Surrogate-model predictions

With ML-estimated r2SCAN, we obtain for interstitial B atoms [+1] in bixbyite In2O3 a migration energy of 1.75 eV.
With ML-HSE06, we obtain for a complex of F at a site normally held by C and the Al-on-Si substitution at nearest-neighbour separation in 4H-SiC (P63mc) a fixed-charge binding energy (q = +2) of 2.29 eV.
Calculations on a H_i interstitial beside a sodium atom occupying an aluminum site in wurtzite AlN with ML-HSE06 yield an energy lowering upon pairing, Na_Al(-2) + H_i(-1) → Na_Al–H_i(-3) of -0.74 eV.
With ML-HSE06, we obtain for a nearest-neighbor pair of a K_i interstitial and an iron interstitial in hexagonal GaN an association energy for Fe_i(+2) + K_i(+1) → Fe_i–K_i(+3) of -0.65 eV.
With ML-predicted HSE06, we obtain for a complex of an As_Si substitution and a manganese interstitial in diamond cubic Si a binding energy (positive if they attract) (Fermi level at mid-gap) of -0.3 eV.
With ML-estimated HSE06, we obtain for C occupying one O site next to a single Fe atom replacing Al in α-Al2O3 a reaction energy gain for C_O(-1) + Fe_Al(0) → C_O–Fe_Al(-1) of 1.28 eV.
With surrogate r2SCAN, we obtain for As_int carrying total charge -1 in ZrO2 (P42/nmc) (tetragonal) an energy barrier for diffusion (excluding formation) of 0.88 eV.
Calculations on diffusion of interstitial vanadium in monoclinic HfO2 (P2_1/c, No. 14) (q = +5) with ML-estimated DFT-HSE06 yield a migration barrier of 2.14 eV.
With surrogate HSE06, we obtain for a complex of a Ge_Ga substitution and Ta at a Ga site in β-Ga2O3 (remark: shallow levels aren't counted) an energy of the +3/+2 transition above the valence band top of 3.01 eV.
With ML-estimated HSE06, we obtain for Te on O's site next to interstitial O in alpha-quartz SiO2 (remark: shallow levels aren't counted) a transition level above valence band (+1/0) of 2.45 eV.
With surrogate HSE06, we obtain for Ti in place of one Zn atom paired with a Cl interstitial in B4 ZnO a binding energy with pair and constituents neutral of 0.07 eV.
Calculations on a vacancy left by a missing N atom immediately neighbouring Zr occupying one B site in cubic BN with estimated HSE06 (remark: shallow levels aren't counted) yield a transition level for +3/+2 relative to the VBM of 0.1 eV.